Estimated by a model fitted to DFT

crystal & system & functional & reaction energy gain for Mn_Al(0) + H_i(+1) → Mn_Al–H_i(+1) [eV] \\
\hline
2H-AlN & Mn_Al-H_i pair & surrogate HSE06 & 0.54 \\